None of the values below was calculated or measured; each is a machine-learned estimate of what the named method would yield. Some random noise has been added.

The short answer is that the ML-estimated HSE06 incremental binding energy (separate cluster and interstitial minus the combined complex, all neutral) for a vacant site bordered by three N in substitutional positions in silicon with Al at an interstitial site attached is 2.9 eV.
The ML-estimated HSE06 data give the binding energy for Ge containing an extra Zn atom between lattice sites and Be on a host lattice site as nearest neighbours (remark: all defects neutral) as 1.55 eV.
ML-estimated HSE06 predicts the binding energy (neutral pair relative to its separate neutral parts, positive if bound) for substitutional Na on the Si site immediately neighbouring the H_Ge substitutional defect in SiGe to be about 2.6 eV.
Method: ML-estimated HSE06; property: defect-pair binding energy; structure: F occupying one Ge site in the first coordination shell of W at a site normally held by Ge in SiGe (remark: all defects neutral); value: about 1.6 eV.
Here the pair binding energy (energy of the isolated neutral defects minus that of the neutral pair) for a complex of Pd at a site normally held by Si and In occupying one Ge site at nearest-neighbour separation in SiGe is given by ML-estimated HSE06 as 0.8 eV.
What does ML-estimated HSE06 give for the interstitial-to-cluster binding energy of a vacancy whose nearest neighbours include four B in Ge (Fd-3m) after capturing the Pd_i defect (remark: all defects neutral)? 2.6 eV.
